Bi2O3-Ta2O5-TiO2-Al2O3 glass (26.1 mol% TiO2, 20.9 mol% Ta2O5 and 6.1 mol% Al2O3, balance Bi2O3) | ML-r2SCAN+rVV10 (remark: a learned potential made the glass) | per-atom formation energy -2.3 eV per atom